Neural-network predictions for real and hypothetical materials.

compound	functional	remark	formation energy [eV/atom]
amorphous P₀.₅₂Hf₀.₄₈Ox	ML-r2SCAN+rVV10	a learned potential made the glass	-3.03
amorphous La41Bi31Ta28 oxide	ML-r2SCAN+rVV10	a learned potential made the glass	-2.91
amorphous Ta69Sr31 oxide	ML-r2SCAN+rVV10	a learned potential made the glass	-3.17
amorphous Al₀.₇₅Si₀.₁₆Mg₀.₀₉Ox	ML-r2SCAN+rVV10	a learned potential made the glass	-3.15
amorphous Fe–Co–Cu (81 at.% Fe, 12 at.% Co and 7 at.% Cu)	ML-r2SCAN	a learned potential made the glass	0.12
amorphous Fe65Si24Nb11	ML-r2SCAN	a learned potential made the glass	-0.10
amorphous Zr₀.₅₇Hf₀.₂₆Ta₀.₁₇Ox	ML-r2SCAN+rVV10	a learned potential made the glass	-3.57
amorphous Ge–Sb–Se (51 at.% Ge, 28 at.% Sb and 21 at.% Se)	ML-r2SCAN+rVV10	a learned potential made the glass	0.05